Surrogate-model predictions for possibly hypothetical materials.

Fe3TiV2(NO4)6 (space group P1) was studied in ML-r2SCAN+U, where its valence-band separation Ev1 − Ev2 within the VBM spin channel equals 0.083 eV. Within ML-r2SCAN+U+rVV10, Mg4MnO5 (space group C2/m) is found to have a valence-band separation Ev1 − Ev2 within the VBM spin channel of 0.050 eV. BiCoC3O3 (space group I41/amd) was studied in ML-r2SCAN+rVV10, where its valence-band separation Ev1 − Ev2 within the VBM spin channel equals 0.019 eV. Within ML-r2SCAN+U, TiNiPtBaO6 (space group P1, No. 1) is found to have a valence-band separation Ev1 − Ev2 within the VBM spin channel of 0.127 eV. Within ML-r2SCAN+U, MnScTaO6 (manganese scandium tantalum oxide) (space group P42nm, No. 102) is found to have a valence-band separation Ev1 − Ev2 within the VBM spin channel of 0.197 eV. CrZnAs2O7 (space group C2, No. 5) was studied in ML-r2SCAN+U, where its valence-band separation Ev1 − Ev2 within the VBM spin channel equals 0.807 eV. Within ML-r2SCAN+U, Fe2As4O13 (space group C2221) is found to have a valence-band separation Ev1 − Ev2 within the VBM spin channel of 0.003 eV. BiCu2O2(PO4) (space group I-4c2) was studied in ML-r2SCAN, where its valence-band separation Ev1 − Ev2 within the VBM spin channel equals 0.014 eV.